Values estimated by a neural network for real and hypothetical materials (not first-principles results)

SrBrF in Ama2 was studied in ML-r2SCAN and r2SCAN+rVV10, where its refractive index n equals 1.71. Within ML-r2SCAN and r2SCAN+rVV10, CoGaHfS5 in P-1 is found to have a refractive index n of 3.05. V$_2$MgSr$_3$O$_9$ in P-3m1 was studied in ML-HSE06, where its refractive index n equals 2.24. MnZrY$_3$Sb$_3$Se$_6$ in P2$_1$3 was studied in ML-r2SCAN, where its refractive index n equals 3.60. Nb2O5 in Pmmn was studied in ML-r2SCAN, where its refractive index n equals 2.22. Sn$_2$Ca$_2$AsP$_3$ in C2 was studied in ML-r2SCANh, of the electrons alone, at long wavelengths, where its refractive index n equals 2.87. EuBiBa$_2$O$_6$ in I4/m was studied in ML-PBEsol+U, where its refractive index n equals 2.34. LaPSe in Pnma was studied in ML-r2SCAN, where its refractive index n equals 3.16. HYO$_2$ in Pna2$_1$ was studied in ML-r2SCAN, of the electrons alone, at long wavelengths, where its refractive index n equals 1.85. Within ML-HSE06, Nd2Al3B3O12 in Fmmm is found to have a refractive index n of 1.82. Within ML-r2SCAN+U and HSE06, P2Si4O11 in P-1 is found to have a refractive index n of 1.546. Ti$_4$K$_2$O$_9$ in C2/m was studied in ML-r2SCANh, of the electrons alone, at long wavelengths, where its refractive index n equals 1.96. Tl$_3$Sb$_2$Cl$_9$ in P-3m1 was studied in ML-r2SCAN and r2SCAN+rVV10, where its refractive index n equals 2.09. Zn$_2$CaO$_3$ in C2/m was studied in ML-r2SCAN, where its refractive index n equals 2.05. Within ML-r2SCAN, BaGeS$_2$ in R32 is found to have a refractive index n of 2.48. W$_3$HfSe$_5$Cl$_5$ in P1 was studied in ML-r2SCAN, of the electrons alone, at long wavelengths, where its refractive index n equals 2.63. Within ML-HSE06, on the structure from r2SCAN+U+rVV10, of the electrons alone, at long wavelengths, W$_2$V$_3$YO$_{15}$ in P2$_1$/c is found to have a refractive index n of 1.88. Within ML-r2SCAN, of the electrons alone, at long wavelengths, In$_3$Cd$_3$Pb$_3$Cs$_2$KS$_{12}$ in Imma is found to have a refractive index n of 2.64. Within ML-HSE06, Sr$_3$Li$_4$H$_{12}$WN$_9$ in Pc is found to have a refractive index n of 1.88. La$_2$GeTeO$_8$ in I-4 was studied in ML-r2SCAN, where its refractive index n equals 1.98. Al$_2$Ti$_7$Mg$_9$O$_{26}$ in R-3 was studied in ML-PBE0, of the electrons alone, at long wavelengths, where its refractive index n equals 1.96. VKF$_3$ in Pm-3m was studied in ML-HSE06, where its refractive index n equals 1.499. Within ML-HSE06, BaCl$_2$F$_8$ in I-4 is found to have a refractive index n of 1.553. AlCoO$_3$ in R32 was studied in ML-r2SCAN+U and HSE06, where its refractive index n equals 2.19.